At the ML-r2SCAN level, Pd$_3$CdNi$_2$La$_3$ (P-62m) shows a product of resistivity and electron mean free path along the most favourable axis of 15.7 ×10⁻¹⁶ Ω m².
At the ML-r2SCAN+rVV10 shifted to the HSE06 gap level, OsOF$_4$ (P2$_1$/c) shows an absorption threshold for vertical transitions at α = 1 μm⁻¹ of 2.47 eV.
According to ML-r2SCAN, Bi$_{10}$Te$_3$ (R-3m) has a Fermi-surface rms average of v$_F$ of 4.98 ×10⁵ m/s.
At the ML-r2SCAN with HSE06 band edges level, $\mathrm{Va_{K}}$ in HgLiKTe$_2$ (I-4m2) (in the growth that favours it most) (remark: further charges may be stable) shows a defect formation energy of the -1 charge state for E$_F$ at the valence band edge of 1.05 eV.
According to ML-r2SCAN, Ti$_2$CSe (P6$_3$/mmc) has a reflectivity at 633 nm of 46.8 %.
According to ML-r2SCAN+U, FeLaSb$_2$O$_6$ (P-31c) has a predicted smallest direct band-gap energy E$_g$,dir of 2.08 eV.
At the ML-r2SCAN + spin-orbit coupling level, AgSrOCl (P4/nmm) shows a SOC-induced valence-band spin splitting of 0.00 meV.
According to ML-r2SCAN shifted to the HSE06 gap, Ca2HgAsP (Cmc21) has a direct contribution to the absorption coefficient at 589 nm of 7.5 per μm.